# Estimates from a network trained on simulations for real and hypothetical materials (not simulated directly)

Calculations on SrMg2Zn3 (Cmcm) with ML-r²SCAN, quasi-harmonic to first order yield a mean linear thermal expansion at 300 K by r2SCAN of 20 10⁻⁶/K. Calculations on an isolated Si solute atom in A15 Mo with ML-DFT-r2SCAN yield a heat of solution from its element of -0.8 eV. With ML-r²SCAN+rVV10 with HSE06 band edges, we obtain for P6422 TaSi2(10-10) on Fm-3m MnO(100) (remark: this method failed a lab check) an electron barrier of 1.0 eV. Calculations on Ti3NbSi4Sb4 (#12) with ML-DFT-r2SCAN yield a shear modulus of 93 GPa. With ML-r²SCAN+rVV10, we obtain for the VTe2/monolayer PtS2 contact a unrelaxed work of separation of 0.3 J/m². With ML-r²SCAN+rVV10 with HSE06 band edges, we obtain for Al vacancy in Ag2InAlTe4 (I-4) (remark: further charges may be stable) a transition level above valence band (0/-1) of 0.3 eV. Calculations on C9H8N2S (#78) with ML-DFT-HSE06 yield an estimated band gap of 3.7 eV. With ML-r²SCAN+rVV10, we obtain for the CoSi2 (110)/monolayer antimonene contact a unrelaxed work of separation of 1.4 J/m². Calculations on the (26-1) surface of PaAg3B (C2) with ML-r²SCAN+rVV10 yield a work function of 3.9 eV. With ML-r²SCAN+rVV10 with HSE06 band edges, we obtain for Pb on Bi's site in Bi2S3 (Pnma) (in the growth that favours it most) (remark: further charges may be stable) a formation energy with Fermi level in mid gap of 0.3 eV. Calculations on amorphous Ge69Si20Bi7Ti4 oxide with ML-DFT-r2SCAN (remark: a learned potential made the glass) yield a static dielectric constant of 6.0. With ML-r²SCAN with HSE06 band edges, we obtain for S on F's site in Ra3Sc3V2F22 (Cmcm) (remark: further charges may be stable) a transition level above valence band (+1/0) of 1.3 eV. Calculations on YZn on SiGe(001) with ML-r²SCAN with HSE06 band edges (remark: this method failed a lab check) yield an electron barrier of 0.3 eV. Calculations on RuPO2Cl2 (#69) with ML-DFT-HSE06 yield an estimated band gap of 1.9 eV. Calculations on the (100) surface of Zn2GeSiP4 (Pc) with ML-r²SCAN+rVV10 yield a surface energy of 1.0 J/m². Calculations on Bi2Al2C3 (#166) with ML-DFT-HSE06 yield an estimated band gap of 0.0 eV.